Crystal & Space group & System & Method & Remark & Result \\
\hline
Mg5Ni2ZnSb2Se4 & R3m & - & ML-r²SCAN+rVV10 & - & shear modulus 37.8 GPa \\
BaThAs2 & R-3m & - & ML-r²SCAN+rVV10 & - & ΔH_f -1.59 eV/atom \\
RbGdTeSe & R3m & at 300 K & ML-r²SCAN+rVV10 & - & isotope-pure lattice thermal conductivity (LTC) 2.79 W/m-K \\
K2MnO3 & P2_12_12_1 & - & ML-PBEsol & - & ΔH_f -1.66 eV/atom \\
bilayer Ta2S & - & - & ML-r²SCAN+rVV10 & this method failed a lab check & ideal work of separation 0.622 J/m² \\
ZnGa2O4(001)–Al(001) interface & - & - & ML-r²SCAN+rVV10 & this method failed a lab check & work of separation W_sep 1.53 J/m² \\
Sm10S19 & P42/n & at 300 K & ML-r2SCAN & - & isotope-pure lattice thermal conductivity (LTC) 2.61 W/m-K \\
TiPtSn(110) (F-43m) on top of Sr2SnS4(100) (Ama2), lattice match 2 & - & - & ML-r²SCAN+rVV10 & this method failed a lab check & work of separation W_sep 1.35 J/m² \\
Sr12VGaPtAu & I4/mmm & - & ML-r2SCAN & - & estimated VBM–CBM gap 0.00 eV \\
Mg2CrBiMo3Pb2O14 & P-1 & at 300 K & ML-r²SCAN+U & - & isotope-pure lattice thermal conductivity (LTC) 1.90 W/m-K \\
Ca2Au3InAl4 & P-4m2 & (100) surface & ML-r2SCAN & - & E_ads(H) from r2SCAN -0.46 eV \\
SrVO3/4H-SiC(0001) & - & - & ML-r2SCAN & - & interface energy per unit area -1.94 J/m² \\
BaHCl(001) (P4/nmm)/ScAlO3(100) (Pnma) heterojunction & - & - & ML-r²SCAN+rVV10 with HSE06 band edges & - & valence band offset ΔE_v (positive if lower in the substrate) 1.50 eV \\
In0.125Al0.875As/GaP0.5625Sb0.4375 on GaSb(110) & - & - & ML-HSE06 + spin-orbit coupling & this method failed a lab check & conduction band offset ΔE_c (positive if lower in the first layer) -0.31 eV \\
RhBi2/diamond(100) & - & - & ML-r²SCAN with HSE06 band edges & this method failed a lab check & E_c − E_F at the interface 4.36 eV \\
MgCrO4 & Cmcm & point defect As_Cr & ML-DD-RSH-CAM & further charges may be stable & E(0/-1) - E_VBM 2.95 eV \\
ScBeP & P6_3/mmc & (0001) surface & ML-r²SCAN+rVV10 & - & WF 3.35 eV \\
RbSbO2 & P3_121 & point defect Va_O^×, O-rich & ML-r2SCAN & - & defect formation enthalpy ΔH_f 3.66 eV \\
Ca4SmO(BO3)3 & Cm & - & ML-r2SCAN & - & static ε_r 10.8 \\
NaTaO3(010)–Y(0001) interface & - & - & ML-r²SCAN+rVV10 with HSE06 band edges & - & E_c − E_F at the interface 0.04 eV \\
KNaSi2O5 & P-1 & point defect Va_K & ML-HSE06 & further charges may be stable & E(+1/0) - E_VBM 0.04 eV \\
MnInSiO5 & Pnnm & - & ML-r²SCAN+U+rVV10 & - & m_e* 3.2 m0 \\
(TiO2)0.623(Ta2O5)0.299(SiO2)0.078 glass & - & - & ML-r²SCAN+rVV10 & a learned potential made the glass & density 5.78 g/cm3 \\
amorphous Fe42Co37P21 & - & - & ML-r2SCAN & a learned potential made the glass & formation energy -0.13 eV/atom \\
MgSSe (Se fraction 0.5625)/AlGaAs (Al fraction 0.625) heterostructure on a (001) Al0.25Ga0.75As substrate & - & - & ML-HSE06 + spin-orbit coupling & this method failed a lab check & conduction band offset ΔE_c (positive if lower in the first layer) 0.05 eV \\
Sc3AgPd & Cmcm & - & ML-r2SCAN & - & shear modulus 34.8 GPa \\
Y2ZnSnGe & Pmmn & point defect Va_Zn^×, Zn-rich & ML-r2SCAN & - & defect formation enthalpy ΔH_f 1.07 eV \\
SrZr0.25Ti0.75O3/NaSbO3 heterostructure on a (001) PbTiO3 substrate & - & - & an ML model of a dielectric-dependent hybrid + spin-orbit coupling & this method failed a lab check & valence band offset ΔE_v (positive if lower in the second layer) 0.73 eV \\
TaCuGe2 & P4/nmm & - & ML-r2SCAN & - & estimated VBM–CBM gap 0.00 eV \\
V2O5(001)–Sb(0001) interface & - & - & ML-r²SCAN+rVV10 with HSE06 band edges & - & E_c − E_F at the interface 0.54 eV \\
SrCa5P4 & C2/m & (100) surface & ML-r²SCAN+rVV10 & - & surface formation energy 0.70 J/m² \\
BaSc2Si3O10 & P2_1/m & point defect Al_Sc & ML-r²SCAN with HSE06 band edges & further charges may be stable & E(0/-1) - E_VBM 5.94 eV \\